- LuSc<sub>2</sub>CoRu<sub>4</sub> intermetallic (Fd-3m), (110) slab: ML-r²SCAN surface energy γ 2.02 J m⁻²
- PRhSe (Pmn2<sub>1</sub>), (010) slab: ML-r²SCAN ionisation energy 5.22 eV
- YNb2Mn9 (R-3m), (01-12) surface: ML-r²SCAN work function 3.81 eV
- LiCeBiSe4 (Imma): ML-r2SCAN+rVV10 effective mass (holes) 1.12 mₑ
- Cu (100)/Ag<sub>2</sub>ZnSiS<sub>4</sub> (010): ML-r2SCAN+rVV10 (remark: this method failed a lab check) ideal work of separation (W<sub>sep</sub>) 1.26 J m⁻²
- strontium erbium copper sulfide SrErCuS<sub>3</sub> (Cmcm), (011) slab, from the bulk band edges: ML-HSE06 (remark: 4f levels left out) ionisation energy 6.23 eV
- Mo (110) contact to SrSnO<sub>3</sub> (001): ML-r2SCAN+rVV10 with HSE06 band edges (remark: this method failed a lab check) electron injection barrier -0.20 eV
- GaN (10-10) with a Ti<sub>2</sub>Pd<sub>3</sub> overlayer: ML-r²SCAN interfacial energy γ 0.36 J m⁻²
- Cu3Sr on amorphous Al2O3: ML-r²SCAN (remark: a learned potential made the glass; this method failed a lab check) effective work function (EWF) 3.36 eV
- ordered K<sub>2</sub>TaTe<sub>3.5</sub>S<sub>0.5</sub> (Aem2): ML-r²SCAN K<sub>0</sub> 13.1 GPa
- BaO<sub>3</sub>S<sub>2</sub>Sr<sub>4</sub> (I-42d): ML-r²SCAN shear elastic modulus 32.9 GPa
- Ir (111) on an YB<sub>6</sub> (111) substrate: ML-r2SCAN+rVV10 (remark: this method failed a lab check) separation work 3.29 J m⁻²
- C<sub>2</sub>H<sub>10</sub>Cl<sub>2</sub>N<sub>2</sub>O (P2<sub>1</sub>/c), Ga<sub>C</sub> defect, growth conditions most conducive to defect formation: ML-r2SCAN with HSE06 band edges (remark: further charges may be stable) E<sub>form</sub> (E<sub>F</sub> at midgap) 2.89 eV
- non-crystalline As<sub>15</sub>Ge<sub>24</sub>S<sub>26</sub>Se<sub>35</sub>: ML-r2SCAN+rVV10 (remark: a learned potential made the glass) mass density 3.72 g/cm3
- ordered K<sub>1.5</sub>Rb<sub>0.5</sub>ZnCl<sub>4</sub> (I4/mmm): ML-r2SCAN+U E<sub>f</sub> -1.91 eV/atom
- In7Te10 (R32), at 300 K: ML-r2SCAN+rVV10 κ<sub>L</sub> (isotopically pure) 0.67 W m-1 K-1